{"formula": "Y8PdAgAu2", "sg": "P2/m", "xc": "ML-r2SCAN", "bare plasma frequency ω_pl [eV]": 2.04}
{"formula": "Ba4PdPt3", "sg": "Pmm2", "xc": "ML-r2SCAN", "bare plasma frequency ω_pl [eV]": 1.49}
{"formula": "KBaPd4", "sg": "P6/mmm", "xc": "ML-r2SCAN", "ħω_p (r²SCAN) [eV]": 3.03}
{"formula": "Ca2RuGaTa", "sg": "P4/mmm", "xc": "ML-r2SCAN", "bare plasma frequency ω_pl [eV]": 3.74}
{"formula": "Sn5Sb2Te8", "sg": "I4/mmm", "xc": "ML-r2SCAN", "bare plasma frequency ω_pl [eV]": 1.91}
{"formula": "Mg2FeIrGe2", "sg": "Ibam", "xc": "ML-r2SCAN", "bare plasma frequency ω_pl [eV]": 2.00}
{"formula": "La5Sn2", "sg": "C2/c", "xc": "ML-r2SCAN", "bare plasma frequency ω_pl [eV]": 1.66}
{"formula": "MgCu4Pd2Au", "sg": "R3", "xc": "ML-r2SCAN", "bare plasma frequency ω_pl [eV]": 5.93}
{"formula": "Y10Zn4N3", "sg": "Amm2", "xc": "ML-r2SCAN", "bare plasma frequency ω_pl [eV]": 1.77}
{"formula": "Ag4CuGa", "sg": "Cmmm", "xc": "ML-r2SCAN", "bare plasma frequency ω_pl [eV]": 8.06}
{"formula": "CaO2Mg3", "sg": "P4/mmm", "xc": "ML-r2SCAN", "bare plasma frequency ω_pl [eV]": 4.31}
{"formula": "Sc2LaTe", "sg": "R-3m", "xc": "ML-r2SCAN", "ħω_p (r²SCAN) [eV]": 2.48}